Output of a DFT surrogate for real and hypothetical materials:

With ML-DFT-r2SCAN, we obtain for PtV2O7 [P21/c] a reflectance below the gap of 0.172.

Calculations on Li2O7RaSb2 [R32, no. 155] with ML-DFT-r2SCAN yield a reflectance below the gap of 0.084.

With ML-DFT-HSE06, we obtain for CrGa2O6Rh [R3, no. 146] a reflectance below the gap of 0.150.

Calculations on C10H6CuN4SrS4 [P4_2/mmc, no. 131] with ML-DFT-HSE06 yield a reflectance below the gap of 0.085.

Calculations on Au2BeCuF8 [R3, no. 146] with ML-DFT-HSE06 yield a reflectance below the gap of 0.092.

Calculations on MgNaSb [P4/nmm, no. 129] with ML-r2SCAN and r2SCAN+rVV10 yield a reflectance below the gap of 0.223.

With ML-DFT-HSE06, we obtain for BBiF6 [R-3, no. 148] a reflectance below the gap of 0.0408.

With ML-DFT-HSE06, we obtain for CaAlF6 [P-1] a reflectance below the gap of 0.0405.

With ML-DFT-HSE06, we obtain for AsCdInS [R3m, no. 160] a reflectance below the gap of 0.225.

Calculations on CdMo2Ni2O9 [R-3c, no. 167] with ML-DFT-HSE06 yield a reflectance below the gap of 0.113.

Calculations on NaO4TiY [Pnma, no. 62] with ML-DFT-r2SCAN yield a reflectance below the gap of 0.095.

Calculations on MnNaO8W2 [P2_12_12_1, no. 19] with ML-r2SCAN+U and HSE06 yield a reflectance below the gap of 0.119.